Estimates from a network trained on simulations for possibly hypothetical materials (not simulated directly)

AlSn3TeNO9 [P1] was studied in ML-r2SCAN and r2SCAN+rVV10, where its static k value equals 13. Within ML-r²SCAN, tetragonal As1 Cs1 Mg1 [P4/nmm, tetragonal] is found to have a static k value of 11. NpCuTe2 [P3m1] was studied in ML-r2SCANh, where its static k value equals 17. Within ML-r²SCAN, rhombohedral Al3 Ga1 Li4 O8 [R-3m, rhombohedral] is found to have a static k value of 12. Within ML-r²SCAN, monoclinic Cu3 Ge6 Ir8 Li4 Sb4 Sc3 Zr7 [Cm, monoclinic] is found to have a static k value of 27. Within ML-r2SCAN+U and HSE06, ScV3O8 [P1] is found to have a static k value of 19. orthorhombic Ba2 Cr1 F5 O1 [Cmcm, orthorhombic] was studied in ML-r2SCAN+U and HSE06, where its static k value equals 10. orthorhombic N2 Sn1 Zn1 [Pna2₁, orthorhombic] was studied in ML-r2SCAN+rVV10 and HSE06, where its static k value equals 11. monoclinic B4 Nb3 O16 Ta1 [P2₁/m, monoclinic] was studied in ML-r²SCAN, where its static k value equals 17. cubic Eu1 F3 [Fd-3m, cubic] was studied in ML-r²SCAN, where its static k value equals 10. Within ML-r2SCAN and r2SCAN+rVV10, tetragonal As2 Be2 Ra1 [I4/mmm, tetragonal] is found to have a static k value of 18. Within ML-r2SCAN+U and HSE06, tetragonal Cu1 Li4 O18 Si6 Sr3 [P4/ncc, tetragonal] is found to have a static k value of 7. Within ML-HSE, monoclinic Lu1 O4 Sb1 [C2/c, monoclinic] is found to have a static k value of 15. Zn3GaRhSe6 [R3m] was studied in ML-r²SCAN, where its static k value equals 12. trigonal C1 F2 Y2 [P-3m1, trigonal] was studied in ML-r²SCAN, where its static k value equals 28. double perovskite Sr₂DySbO₆ was studied in ML-r²SCAN, where its static k value equals 17. Within ML-r²SCAN, monoclinic Se4 Tl2 U1 Y1 [P2/m, monoclinic] is found to have a static k value of 23. Within ML-r²SCAN, ScAl7N8 [Cm] is found to have a static k value of 9. triclinic Cd1 Cl2 H24 N4 S2 Si10 [P-1, triclinic] was studied in ML-r2SCAN and r2SCAN+rVV10, where its static k value equals 4.5. orthorhombic B2 O6 Rb3 Y1 [Pnnm, orthorhombic] was studied in ML-r²SCAN, where its static k value equals 9. tetragonal Ag1 Al1 Te4 Zn2 [I-4, tetragonal] was studied in ML-r²SCAN, where its static k value equals 10. orthorhombic Gd1 Hf4 La7 O20 [Cmcm, orthorhombic] was studied in ML-r²SCAN, where its static k value equals 24. monoclinic Hg1 O4 Y2 [C2/m, monoclinic] was studied in ML-r2SCANh, where its static k value equals 13. Within ML-r2SCANh, trigonal Ba2 O8 Ti3 [P31c, trigonal] is found to have a static k value of 35.